Surrogate-model predictions

According to ML-estimated r²SCAN+rVV10, Fm3̄m Yb (100) on top of Pnma LaGaO₃ (001) (remark: this method failed a lab check: work of separation) has a work of separation of 1.78 J m⁻².
According to ML-estimated r²SCAN+rVV10, P6₃mc InN (0001)A on top of P3̄m1 MgI₂ (0001) has a work of separation of 0.27 J m⁻².
At the ML-estimated r²SCAN+rVV10 level, Pnma TiB (210) on top of P6/mmm SrAg₅ (101̄0) shows a work of separation of 2.1 J m⁻².
At the ML-estimated r²SCAN+rVV10 level, P4₂/mnm RuO₂ (101) on top of I4/mmm MoSi₂ (001) shows a work of separation of 3.15 J m⁻².
According to ML-estimated r²SCAN+rVV10, P42/mnm Ti2N(210) on R-3m Bi3Se4(0001) has a work of separation of 2.99 J m⁻².
According to ML-estimated r²SCAN+rVV10, P-3m1 CaCd2Sb2(0001) on P-3m1 Ac2O3(0001) has a work of separation of 0.78 J m⁻².
According to ML-estimated r²SCAN+rVV10, I4/mmm VNi3(112) on Pnma PbCl2(001) (remark: this method failed a lab check: work of separation) has a work of separation of 1.2 J m⁻².
At the ML-estimated r²SCAN+rVV10 level, C2/c LuNbO₄ (221̄) on top of P3̄m1 PtS₂ (0001) shows a work of separation of 0.51 J m⁻².
According to ML-estimated r²SCAN+rVV10, P6₃/mmc InSe (0001) on top of I4₁22 CdAs₂ (100) has a work of separation of 0.38 J m⁻².
According to ML-estimated r²SCAN+rVV10, R3̄m CdCl₂ (0001) on top of Pmc2₁ ScAlN₂ (010) [wurtzite (10-10)] has a work of separation of 0.61 J m⁻².
According to ML-estimated r²SCAN+rVV10, P-3m1 PtTe2(0001) on P63/m Ba4Ta2O9(0001) (remark: this method failed a lab check: work of separation) has a work of separation of 0.32 J m⁻².
At the ML-estimated r²SCAN+rVV10 level, P63/mmc Os(0001) on I4/mcm Nb5Si3(100) shows a work of separation of 5.07 J m⁻².